Learned estimates of DFT results.

With ML-r2SCAN+rVV10, we obtain for Yb(111) [Fm-3m] on top of MoTe2(0001) [P6_3/mmc] (remark: this method failed a lab check) a work of separation of 1.11 J/m².
With ML-r2SCAN+rVV10, we obtain for PtSi(101) [Pnma] on top of CaF2(111) [Fm-3m] (remark: this method failed a lab check) a work of separation of 0.48 J/m².
With ML-r2SCAN+rVV10, we obtain for MgB9N(0001) [R-3m] on top of Nb3Pt(111) [Pm-3n] (remark: this method failed a lab check) a work of separation of 4.43 J/m².
Calculations on LaRh(010) [Cmcm] on top of HfO2(110) [Pca2_1], fit 2 with ML-r2SCAN+rVV10 (remark: this method failed a lab check) yield a work of separation of 1.78 J/m².
Calculations on Sb(0001) [R-3m] on top of AgLaOS(001) [P4/nmm] with ML-r2SCAN+rVV10 (remark: this method failed a lab check) yield a work of separation of 0.90 J/m².
Calculations on I4/mmm Pa(110) on Ia-3 Lu2O3(100) with ML-r2SCAN+rVV10 (remark: this method failed a lab check) yield a work of separation of 1.80 J/m².
With ML-r2SCAN+rVV10, we obtain for Nb(100) [Im-3m] on top of La(0001) [P6_3/mmc] (remark: this method failed a lab check) a work of separation of 2.56 J/m².
Calculations on P63/mmc TiSe(10-10) on P21/c MoO2(10-1) with ML-r2SCAN+rVV10 (remark: this method failed a lab check) yield a work of separation of 1.56 J/m².
With ML-r2SCAN+rVV10, we obtain for Fm-3m RbCl(110) on Fm-3m HoS(100) (remark: this method failed a lab check) a work of separation of 0.47 J/m².
Calculations on FeAl3Si2(001) [Pbcn] on top of TiSe(10-10) [P6_3/mmc] with ML-r2SCAN+rVV10 (remark: this method failed a lab check) yield a work of separation of 1.72 J/m².
Calculations on GeAsSe(001) [Pnna] on top of GeTe(110) [Fm-3m] with ML-r2SCAN+rVV10 (remark: this method failed a lab check) yield a work of separation of 0.28 J/m².
With ML-r2SCAN+rVV10, we obtain for P21/m HfSe3(001) on Pmmn Cu3Ge(100) (remark: this method failed a lab check) a work of separation of 0.70 J/m².
Calculations on I4/mcm Cr5B3(101) on F-43m InP(100) with ML-r2SCAN+rVV10 (remark: this method failed a lab check) yield a work of separation of 3.33 J/m².
With ML-r2SCAN+rVV10, we obtain for NdPO4(001) [P2_1/c] on top of Ba2Bi2O5(100) [P2_1/c] (remark: this method failed a lab check) a work of separation of 0.87 J/m².
With ML-r2SCAN+rVV10, we obtain for CoGa3(100) [P4_2/mnm] on top of IrSb3(110) [Im-3] (remark: this method failed a lab check) a work of separation of 2.16 J/m².
With ML-r2SCAN+rVV10, we obtain for Nb2O5(100) [C2/c] on top of Sr4As2O(101) [I4/mmm] (remark: this method failed a lab check) a work of separation of 1.29 J/m².
Calculations on SiC2N4(100) [Pn-3m] on top of PtSe2(0001) [P-3m1] with ML-r2SCAN+rVV10 (remark: this method failed a lab check) yield a work of separation of 0.29 J/m².
Calculations on V2MoO8(010) [Cmm2] on top of Si2N2O(110) [Cmc2_1] with ML-r2SCAN+rVV10 (remark: this method failed a lab check) yield a work of separation of 1.80 J/m².
With ML-r2SCAN+rVV10, we obtain for MnTiO3(0001) [R-3] on top of BaGeF6(01-12) [R-3m] (remark: this method failed a lab check) a work of separation of 0.65 J/m².
With ML-r2SCAN+rVV10, we obtain for P3121 AlPO4(0001) on Fm-3m LaTe(100) (remark: this method failed a lab check) a work of separation of 1.69 J/m².
Calculations on DyH2(111) [Fm-3m] on top of Al(111) [Fm-3m] with ML-r2SCAN+rVV10 (remark: this method failed a lab check) yield a work of separation of 1.56 J/m².
With ML-r2SCAN+rVV10, we obtain for PtIn2(111) [Fm-3m] on top of SrAu2O4(100) [I4_1/a] (remark: this method failed a lab check) a work of separation of 2.51 J/m².
Calculations on BeS(110) [F-43m] on top of SnS2(0001) [P-3m1] with ML-r2SCAN+rVV10 (remark: this method failed a lab check) yield a work of separation of 0.23 J/m².
Calculations on CaMnO3(010) [Pnma] on top of ZnPdF6(01-12) [R-3] with ML-r2SCAN+rVV10 (remark: this method failed a lab check) yield a work of separation of 1.50 J/m².
Calculations on PtSi(100) [Pnma] on top of ErSb(100) [Fm-3m] with ML-r2SCAN+rVV10 (remark: this method failed a lab check) yield a work of separation of 1.79 J/m².
Calculations on I41/a CaMoO4(112) on C2/m AlNbO4(20-1) with ML-r2SCAN+rVV10 (remark: this method failed a lab check) yield a work of separation of 0.85 J/m².
Calculations on P41212 TeO2(101) on Fm-3m Rh(100) with ML-r2SCAN+rVV10 (remark: this method failed a lab check) yield a work of separation of 1.72 J/m².
With ML-r2SCAN+rVV10, we obtain for TaB2(10-11) [P6/mmm] on top of ZrO2(101) [P4_2/nmc], fit 2 (remark: this method failed a lab check) a work of separation of 1.44 J/m².
With ML-r2SCAN+rVV10, we obtain for Ge(100) [Fd-3m] on top of Ba5Nb4O15(0001) [P-3m1] (remark: this method failed a lab check) a work of separation of 0.65 J/m².
With ML-r2SCAN+rVV10, we obtain for Sr2NI(0001) [R-3m] on top of TaSb2(20-1) [C2/m] (remark: this method failed a lab check) a work of separation of 0.25 J/m².
With ML-r2SCAN+rVV10, we obtain for Fm-3m HfO2(111) on Pm-3m CsPbF3(110) (remark: this method failed a lab check) a work of separation of 0.81 J/m².
With ML-r2SCAN+rVV10, we obtain for ZrH2(101) [I4/mmm] on top of Ga(001) [Cmce] (remark: this method failed a lab check) a work of separation of 1.72 J/m².